# Predictions of a model fitted to DFT for materials that may not exist (not first-principles results)

We ran ML-r2SCAN shifted to the HSE06 gap on C1 K2 O3 [Pnma] and found that its absorption coefficient at 589 nm from direct transitions is 0.0 per μm.
When Br1 Cl2 Np1 O6 Pa2 [Cmcm] is calculated with ML-r2SCAN+rVV10 shifted to the HSE06 gap, the absorption coefficient at 589 nm from direct transitions is 0.0 per μm.
When H15 Hf1 N15 [P$\bar{1}$] is calculated with ML-r2SCAN+rVV10 shifted to the HSE06 gap, the absorption coefficient at 589 nm from direct transitions is 0.0 per μm.
When Pr2Cd3Sb4S12 [P-1] is calculated with ML-r2SCAN shifted to the HSE06 gap, the absorption coefficient at 589 nm from direct transitions is 0.0 per μm.
When Ge1 Hg1 O8 V2 [C2/m] is calculated with ML-r2SCAN shifted to the HSE06 gap, the absorption coefficient at 589 nm from direct transitions is 0.0 per μm.
When As3 Gd1 Rb2 S13 Sb4 [Ibam] is calculated with ML-r2SCAN+rVV10 shifted to the HSE06 gap, the absorption coefficient at 589 nm from direct transitions is 0.0 per μm.
We ran ML-r2SCAN shifted to the HSE06 gap on AgInCr2O8 [I-4m2] and found that its absorption coefficient at 589 nm from direct transitions is 0.1 per μm.
When BaY2Se4 [Cmcm] is calculated with ML-r2SCAN+rVV10 shifted to the HSE06 gap, the absorption coefficient at 589 nm from direct transitions is 0.1 per μm.
We ran ML-r2SCAN+rVV10 shifted to the HSE06 gap on F30 H8 Kr2 Nb4 P2 Ti1 [C2/c] and found that its absorption coefficient at 589 nm from direct transitions is 0.0 per μm.
When Ca1 Mg1 O4 Pb1 [Imma] is calculated with ML-r2SCAN shifted to the HSE06 gap, the absorption coefficient at 589 nm from direct transitions is 0.0 per μm.
When Ge1 P2 Se4 [C2/m] is calculated with ML-r2SCAN+rVV10 shifted to the HSE06 gap, the absorption coefficient at 589 nm from direct transitions is 31.8 per μm.
When Cs2FrHg2F7 [I4/mmm] is calculated with ML-r2SCAN shifted to the HSE06 gap, the absorption coefficient at 589 nm from direct transitions is 0.0 per μm.
When Bi1 Gd1 I3 Po6 Tl3 [Pm] is calculated with ML-r2SCAN+rVV10 shifted to the HSE06 gap, the absorption coefficient at 589 nm from direct transitions is 21.2 per μm.
We ran ML-r2SCAN+U shifted to the HSE06 gap on Cu3CdO4 [C2/m] and found that its absorption coefficient at 589 nm from direct transitions is 0.0 per μm.
When LiVTeS [P63mc] is calculated with ML-r2SCAN shifted to the HSE06 gap, the absorption coefficient at 589 nm from direct transitions is 35.9 per μm.
We ran ML-r2SCAN shifted to the HSE06 gap on K6 O7 Si2 [P$\bar{3}$] and found that its absorption coefficient at 589 nm from direct transitions is 0.0 per μm.
When Cu1 Gd1 O2 [P2$_1$/m] is calculated with ML-r2SCAN+rVV10 shifted to the HSE06 gap, the absorption coefficient at 589 nm from direct transitions is 0.0 per μm.
We ran ML-r2SCAN+rVV10 shifted to the HSE06 gap on Br4 Cl14 Cu2 Fr4 Po1 [I4/mmm] and found that its absorption coefficient at 589 nm from direct transitions is 18.2 per μm.
We ran ML-r2SCAN shifted to the HSE06 gap on B1 K1 O3 Sr1 [P6$_3$/mmc] and found that its absorption coefficient at 589 nm from direct transitions is 0.0 per μm.
We ran ML-r2SCAN+U shifted to the HSE06 gap on FeNi2F6 [P42/mnm] and found that its absorption coefficient at 589 nm from direct transitions is 0.0 per μm.
We ran ML-r2SCAN shifted to the HSE06 gap on Cs2 F6 In1 Li1 [Fm$\bar{3}$m] and found that its absorption coefficient at 589 nm from direct transitions is 0.0 per μm.
When Be2 O5 Rh2 [Fm$\bar{3}$m] is calculated with ML-r2SCAN shifted to the HSE06 gap, the absorption coefficient at 589 nm from direct transitions is 0.0 per μm.
We ran ML-r2SCAN shifted to the HSE06 gap on Cd2 Hf1 Ir1 O6 [P2/c] and found that its absorption coefficient at 589 nm from direct transitions is 15.9 per μm.
We ran ML-r2SCAN+rVV10 shifted to the HSE06 gap on Cs5InPb8 [R-3m] and found that its absorption coefficient at 589 nm from direct transitions is 54.5 per μm.